Surrogate-model predictions

Task: estimate the surrogate r²SCAN+rVV10 result for a platinum ditelluride (0001)/hafnium dihydride (101) junction.
Answer: work of separation 1.03 J/m²

Q: What does surrogate r²SCAN+rVV10 give for Fm-3m DyH2(110) on I4/mcm Ba3SiO5(112) (remark: this method failed a lab check: work of separation)?
A: The work of separation is 0.86 J/m².

Q: What does surrogate r²SCAN+rVV10 give for a magnesium(101̄1)/NbRuSb(110) junction (remark: this method failed a lab check: work of separation)?
A: The work of separation is 2.06 J/m².

Q: What does surrogate r²SCAN+rVV10 give for an orthorhombic bismuth vanadate (010)/zinc hexafluorostannate (011̄2) junction?
A: The work of separation is 0.76 J/m².

Task: estimate the surrogate r²SCAN+rVV10 result for Fddd TiSi2(001) on Pm-3m TiRe(100).
Answer: work of separation 5.24 J/m²

Task: estimate the surrogate r²SCAN+rVV10 result for a SrZn₂As₂(101̄1)/magnesium iodide (011̄1) junction.
Answer: work of separation 0.51 J/m²

Q: What does surrogate r²SCAN+rVV10 give for a Pt₂Ge(101̄0)/copper(111) junction?
A: The work of separation is 3.19 J/m².

Task: estimate the surrogate r²SCAN+rVV10 result for Cmcm YGe(010) on Pnma SrCaSi(001) (remark: this method failed a lab check: work of separation).
Answer: work of separation 1.23 J/m²

Task: estimate the surrogate r²SCAN+rVV10 result for Pnma Ir2Si(010) on R-3c NdAlO3(10-14) (remark: this method failed a lab check: work of separation).
Answer: work of separation 1.65 J/m²

Task: estimate the surrogate r²SCAN+rVV10 result for a titanium silicon carbide (0001)/BaAl₂Te₄(100) junction (remark: this method failed a lab check: work of separation).
Answer: work of separation 2.19 J/m²

Q: What does surrogate r²SCAN+rVV10 give for chromium(110) deposited on TiAl-terminated Ti₃AlC(001) (remark: this method has passed no lab check, and failed one on pairs that react)?
A: The work of separation is 3.33 J/m².

Q: What does surrogate r²SCAN+rVV10 give for a LaMg₂(111)/lanthanum fluoride selenide (101̄2) junction (remark: this method failed a lab check: work of separation)?
A: The work of separation is 1.37 J/m².

Q: What does surrogate r²SCAN+rVV10 give for a Cu₂ZnSiTe₄(110)/barium cerate (010) junction?
A: The work of separation is 0.7 J/m².

Task: estimate the surrogate r²SCAN+rVV10 result for a vanadium nitride (100)/lanthanum copper oxysulfide (001) junction (remark: this method failed a lab check: work of separation).
Answer: work of separation 1.44 J/m²

Q: What does surrogate r²SCAN+rVV10 give for a ScRh₃(111)/indium antimonide (111)A junction (remark: this method failed a lab check: work of separation)?
A: The work of separation is 2.38 J/m².

Task: estimate the surrogate r²SCAN+rVV10 result for a platinum silicide (011)/lead sesquioxide (102̄) junction (remark: this method failed a lab check: work of separation).
Answer: work of separation 2.64 J/m²

Task: estimate the surrogate r²SCAN+rVV10 result for a molybdenum phosphide (101̄0)/lead bromide (001) junction (remark: this method failed a lab check: work of separation).
Answer: work of separation 0.45 J/m²

Q: What does surrogate r²SCAN+rVV10 give for a platinum(111)/indium antimonide (110) junction (remark: this method failed a lab check: work of separation)?
A: The work of separation is 2.27 J/m².

Task: estimate the surrogate r²SCAN+rVV10 result for Pt3Sn(111) on NaTaO3(001) (orthorhombic perovskite structure) (remark: this method failed a lab check: a work of adhesion's change between two substrates).
Answer: work of separation 0.84 J/m²

Task: estimate the surrogate r²SCAN+rVV10 result for a lead(100)/niobium phosphide (103) junction.
Answer: work of separation 1.2 J/m²

Q: What does surrogate r²SCAN+rVV10 give for a Nb₄N₅(100)/TaNi₂(001) junction?
A: The work of separation is 3.15 J/m².

Q: What does surrogate r²SCAN+rVV10 give for a Pt₂B(0001)/Hf₅Al₃N(0001) junction?
A: The work of separation is 5.02 J/m².

Task: estimate the surrogate r²SCAN+rVV10 result for an AgScO₂(011̄2)/Ca₃AsN(100) junction.
Answer: work of separation 1.18 J/m²

Q: What does surrogate r²SCAN+rVV10 give for an Y₄C₅(100)/tantalum triselenide (101̄) junction?
A: The work of separation is 1.59 J/m².

Task: estimate the surrogate r²SCAN+rVV10 result for Cmcm TiSi2(001) on Im-3m Li(110).
Answer: work of separation 1.85 J/m²

Task: estimate the surrogate r²SCAN+rVV10 result for a TbMg(110)/nickel monoboride (111) junction.
Answer: work of separation 3.03 J/m²

Task: estimate the surrogate r²SCAN+rVV10 result for a vanadium(110)/tungsten mononitride (101̄0) junction.
Answer: work of separation 5.01 J/m²

Task: estimate the surrogate r²SCAN+rVV10 result for a barium metaplumbate (001)/LaOS(201) junction.
Answer: work of separation 1.37 J/m²

Q: What does surrogate r²SCAN+rVV10 give for a lutetium monosulfide (100)/PrHg(110) junction?
A: The work of separation is 1.35 J/m².

Q: What does surrogate r²SCAN+rVV10 give for a silicon(111)/Cu₂SiSe₃(010) junction?
A: The work of separation is 1.58 J/m².

Q: What does surrogate r²SCAN+rVV10 give for a barium hydride iodide (001)/scandium nitride (100) junction?
A: The work of separation is 0.32 J/m².

Task: estimate the surrogate r²SCAN+rVV10 result for P-3m1 PtSe2(0001) on C2/m Sr2Ru3O10(100).
Answer: work of separation 0.37 J/m²